B3 BeTe(100) deposited on monoclinic As₂Te₃(001) / ML-r2SCAN+rVV10 with HSE06 band edges / valence band offset (BeTe relative to As₂Te₃): 0.23 eV
F-43m NdPdBi(100) on P-3m1 ZrSe2(0001) / ML-r2SCAN+rVV10 with HSE06 band edges (remark: 4f levels left out) / valence band offset (NdPdBi relative to ZrSe₂): 0.92 eV
Fm-3m RbH(100) on I-42d CuBSe2(110), fit 2 / ML-r2SCAN+rVV10 with HSE06 band edges / valence band offset (RbH relative to CuBSe₂): 0.94 eV
cubic GeTe(110) deposited on bixbyite Ho₂O₃(110), fit 2 / ML-r2SCAN+rVV10 with HSE06 band edges (remark: 4f levels left out) / valence band offset (GeTe relative to Ho₂O₃): 3.52 eV
monoclinic ScAl₃N₄(010) [wurtzite (11-20)] deposited on rhombohedral Al₂O₃(0001) / ML-r2SCAN+rVV10 with HSE06 band edges / valence band offset (ScAl₃N₄ relative to Al₂O₃): 1.76 eV
NaCl-type LiI(100) deposited on orthorhombic CaSO₄(010) / ML-r2SCAN+rVV10 with HSE06 band edges / valence band offset (LiI relative to CaSO₄): 2.86 eV
TiO₂(100) [P4₂/mnm] deposited on cubic MgS(100) / ML-r2SCAN+rVV10 with HSE06 band edges / valence band offset (TiO₂ relative to MgS): -1.96 eV
Cmc21 Rb2S3(010) on Pnma CaZrO3(001) / ML-r2SCAN+rVV10 with HSE06 band edges / valence band offset (Rb₂S₃ relative to CaZrO₃): 1.59 eV
P-6c2 BaTiSi3O9(0001) on P-3m1 SrZn2P2(0001), fit 2 / ML-r2SCAN+rVV10 with HSE06 band edges / valence band offset (BaTiSi₃O₉ relative to SrZn₂P₂): -3.13 eV
cubic KBr(100) deposited on trigonal CaMg₂Bi₂(101̄1) / ML-r2SCAN+rVV10 with HSE06 band edges / valence band offset (KBr relative to CaMg₂Bi₂): -4.61 eV
Pna21 MgGeN2(100) on P21/m ZrS3(001) / ML-r2SCAN+rVV10 with HSE06 band edges / valence band offset (MgGeN₂ relative to ZrS₃): 0.31 eV
trigonal La₂O₃(0001) deposited on trigonal SnSe₂(0001) / ML-r2SCAN+rVV10 with HSE06 band edges / valence band offset (La₂O₃ relative to SnSe₂): 0.00 eV